ML estimates for materials that may not exist (not first-principles results)

## BaZn on amorphous HfO2
ML-r2SCAN results
remark: a learned potential made the glass
work of separation W_sep without relaxation: 2.23 J/m²